Learned estimates of DFT results for possibly hypothetical materials (not calculations).

We ran ML-r2SCAN meta-GGA on PO2 (space group Pmn21) and found that its strongest infrared line is 994 cm-1.
We ran ML-r2SCAN meta-GGA on C8H4CaO4 (space group P21/c) and found that its strongest infrared line is 1758 cm-1.
We ran ML-r2SCAN and HSE06 on Li6Nd2Cd9P2O20 (space group R-3m) and found that its strongest infrared line is 730 cm-1.
When Li2Ca2La12Se9N8 (space group Pnma) is calculated with ML-r2SCAN+rVV10 and r2SCAN, the strongest infrared line is 308 cm-1.
We ran ML-r2SCAN and HSE06 on Ca2La2TaCoN6 (space group P-1) and found that its strongest infrared line is 457 cm-1.
We ran ML-r2SCAN meta-GGA on Ca3Ga2Zr3O12 (space group Ia-3d) and found that its strongest infrared line is 432 cm-1.
We ran ML-r2SCAN and HSE06 on Li3CaZr2Nb3CuO15 (space group P63/mmc) and found that its strongest infrared line is 319 cm-1.
We ran ML-r2SCAN+rVV10 and r2SCAN on YAl3S6 (space group I41md) and found that its strongest infrared line is 401 cm-1.
When PbCd12Zn3S16 (space group I-43m) is calculated with ML-r2SCAN meta-GGA, the strongest infrared line is 211 cm-1.
When ordered Al0.25Ga1.75Te0.25Se1.75S (space group P21) is calculated with ML-r2SCAN+rVV10 and r2SCAN, the strongest infrared line is 348 cm-1.
We ran ML-r2SCAN meta-GGA on Li2SiS3 (space group Cc) and found that its strongest infrared line is 506 cm-1.
When ScBiNi2O6 (space group R3) is calculated with ML-r2SCAN+U and HSE06, the strongest infrared line is 423 cm-1.
We ran ML-r2SCAN meta-GGA on SnMo2O8 (space group P212121) and found that its strongest infrared line is 753 cm-1.
We ran ML-PBEsol+U on CePu4O10 (space group I4/mmm) and found that its strongest infrared line is 288 cm-1.
We ran ML-r2SCAN and HSE06 on Sm2ZnGe4O12 (space group P-1) and found that its strongest infrared line is 710 cm-1.
We ran ML-r2SCAN+rVV10 and r2SCAN on Cs4BaSn4Ge3Au4Se16 (space group P-1) and found that its strongest infrared line is 250 cm-1.
We ran ML-r2SCAN meta-GGA on AgScS2 (space group R-3m) and found that its strongest infrared line is 244 cm-1.
When AlAs3O9 (space group P21/c) is calculated with ML-r2SCAN meta-GGA, the strongest infrared line is 811 cm-1.
We ran ML-r2SCAN+U and HSE06 on K2MnF4 (space group I4/mmm) and found that its strongest infrared line is 369 cm-1.
We ran ML-r2SCAN meta-GGA on SrMgAg2P2 (space group P-3m1) and found that its strongest infrared line is 202 cm-1.
When C3H7NO2 (space group P212121) is calculated with ML-r2SCAN meta-GGA, the strongest infrared line is 3023 cm-1.
We ran ML-r2SCAN meta-GGA on ordered Sr0.5Ca1.5Si (space group Pmc21) and found that its strongest infrared line is 197 cm-1.
When ZnTl2F8 (space group C2/m) is calculated with ML-r2SCAN meta-GGA, the strongest infrared line is 385 cm-1.
We ran ML-r2SCAN meta-GGA on Pr2O2S (space group P-3m1) and found that its strongest infrared line is 324 cm-1.